Estimated by a model fitted to DFT

- TbZn(110) (Pm-3m) on ScS(100) (Fm-3m): ML-r2SCAN+rVV10 work of separation per unit area 1.44 J m⁻²
- P21212 Pd7Se4(010) on P-31m CaSb2O6(10-11): ML-r2SCAN+rVV10 (remark: this method failed a lab check: work of separation) work of separation per unit area 0.95 J m⁻²
- Mg(0001) (P63/mmc) on ZrSe2(0001) (P-3m1): ML-r2SCAN+rVV10 (remark: this method failed a lab check: work of separation) work of separation per unit area 0.69 J m⁻²
- Ti2AlC(0001) (P63/mmc) on Pd7Se2(001) (P21/c): ML-r2SCAN+rVV10 work of separation per unit area 4.46 J m⁻²
- YbIn(110) (Pm-3m) on Ag(111) (Fm-3m): ML-r2SCAN+rVV10 work of separation per unit area 1.98 J m⁻²
- TaAs(001) (I41md) on YSi2(103) (I41/amd): ML-r2SCAN+rVV10 work of separation per unit area 3.82 J m⁻²
- PdSb2(110) (Pa-3) on Rh(111) (Fm-3m): ML-r2SCAN+rVV10 work of separation per unit area 2.92 J m⁻²
- TiH2(101) (I4/mmm) on Ti2C(111) (Fd-3m): ML-r2SCAN+rVV10 work of separation per unit area 3.99 J m⁻²